Sc3Si5 (Fdd2, orthorhombic) by ML-DFT-r2SCAN => K0 100 GPa
CaS3O10 (P21/c, monoclinic), nitrogen replacing oxygen by ML-r2SCAN with HSE06 band edges (remark: further charges may be stable) => (0/+1) thermodynamic transition level above the valence band edge 0.68 eV
Cr/AlN(000-1) interface by ML-r2SCAN with HSE06 band edges (remark: this method failed a lab check) => Schottky barrier to the conduction band 2.23 eV
LiMn3AlO8 (P21, monoclinic), (100) surface plane by ML-DFT-r2SCAN => ionisation energy 6.43 eV
two-layer CuTe slab by ML-r2SCAN+rVV10 (remark: this method failed a lab check) => interfacial work of separation 0.344 J m⁻²
Sc6WO12 (R-3, rhombohedral), tantalum replacing tungsten by ML-r2SCAN with HSE06 band edges (remark: further charges may be stable) => (−1/0) thermodynamic transition level above the valence band edge 0.84 eV
C2/m Ni3Sn4(100) on P21/c As2Se3(010) by ML-r2SCAN+rVV10 (remark: this method failed a lab check) => separation work 1.44 J m⁻²
RhTe on AlGaSb2(001) by ML-r2SCAN with HSE06 band edges (remark: this method failed a lab check) => Schottky barrier to the conduction band 0.57 eV
Fr2AmBr4 (I4/mmm, tetragonal) by ML-r2SCAN+rVV10 => electron effective mass 0.34 m_0
Si5H3ClCuN2S2 (Pc, monoclinic) by ML-r2SCAN+rVV10 => effective mass (holes) 3.7 m_0
AlAs0.9375Sb0.0625/In0.8125Ga0.1875As0.5P0.5 on Al0.9375Ga0.0625P0.75Sb0.25(110) by ML-HSE06+SOC (remark: this method failed a lab check) => valence band offset ΔEv (positive if lower in In0.8125Ga0.1875As0.5P0.5) -0.42 eV
Mo2B/InGaP2(110) interface by ML-r2SCAN with HSE06 band edges (remark: this method failed a lab check) => Schottky barrier to the conduction band 0.71 eV
crystalline Ti3CN4 gate on a-HfO2 by ML-DFT-r2SCAN (remark: a learned potential made the glass; this method failed a lab check) => EWF 3.94 eV
Na3AlO3 (C2/m, monoclinic) by ML-DFT-r2SCAN => shear modulus μ 30.8 GPa
Pu3Al (Pm-3m), (221) surface by an ML model of the study of adsorption in HSE06+D4 (starting from r2SCAN+rVV10's structures) => energy change on hydrogen adsorption using the HSE06 hybrid functional with Grimme's D4 dispersion -0.89 eV
CuAlGeS4 (I-4, tetragonal), palladium replacing germanium by ML-DFT-HSE06 (remark: further charges may be stable) => (−1/0) thermodynamic transition level above the valence band edge 1.12 eV
TiNi2Ga/AlN(0001) interface by ML-r2SCAN with HSE06 band edges (remark: this method failed a lab check) => Schottky barrier to the conduction band 2.50 eV
SnS(100) on PbSe(100) by ML-r2SCAN+rVV10 (remark: this method failed a lab check) => separation work 0.44 J m⁻²
AcSiTe3 (P-31m, trigonal), Ac_Te + Te_Ac antisite pair, charge: 0 by ML-r2SCAN+rVV10 => swap energy ΔE_swap for two nearby atoms 5.45 eV
Ti6GaC (R-3, rhombohedral), (10-17) surface plane by ML-DFT-r2SCAN => work function φ 3.76 eV
ordered In0.4Al0.6N (Pna21, orthorhombic) by ML-DFT-r2SCAN => E_form -0.99 eV/atom
K3Se4 (R-3m, rhombohedral), K_Se + Se_K antisite pair, charge: 0 by ML-r2SCAN+rVV10 => swap energy ΔE_swap for two nearby atoms 2.27 eV
a-Bi0.2Sb0.13Se0.67 by ML-r2SCAN with HSE06's shift (remark: a learned potential made the glass; this method failed a lab check) => predicted band gap energy by the Tauc method 1.32 eV
Immm Ti3B4(001) on Fm-3m Na2Te(110) by ML-r2SCAN+rVV10 with HSE06 band edges (remark: this method failed a lab check) => Schottky barrier to the conduction band 0.15 eV
In0.625Ga0.375As0.9375P0.0625/Al0.6875Ga0.3125As0.6875Sb0.3125 heterojunction on ZnSe(001) by ML-HSE06+SOC (remark: this method failed a lab check) => conduction band offset ΔEc (positive if lower in In0.625Ga0.375As0.9375P0.0625) 0.68 eV
Sr3MnTiO7 (I4mm, tetragonal) by ML-r2SCAN+U => E_form -3.05 eV/atom
Na2PtH6 (Fm-3m, cubic), lanthanum replacing sodium by ML-r2SCAN with HSE06 band edges (remark: further charges may be stable) => (0/+1) thermodynamic transition level above the valence band edge 4.26 eV
Mg7Mn5Zn7Cu5Sb2 (Imm2, orthorhombic) by ML-DFT-r2SCAN => predicted VBM–CBM gap 0.00 eV
amorphous Zn62Al20Sn10Nb8 oxide by ML-r2SCAN+rVV10 (remark: a learned potential made the glass) => Young's modulus (Y) 106 GPa
BaLaZn2 (Fm-3m, cubic), (100) surface plane by ML-DFT-r2SCAN => work function φ 3.26 eV
SrYAgTe2S (Cmcm), (130) surface by an ML model of the study of adsorption in HSE06+D4 (starting from r2SCAN's structures) => energy change on hydrogen adsorption using the HSE06 hybrid functional with Grimme's D4 dispersion 1.10 eV
Al3Sc(111) bonded to Li2SiO3(100) by ML-r2SCAN+rVV10 (remark: this method failed a lab check) => ideal work of separation (W_sep) 0.51 J m⁻²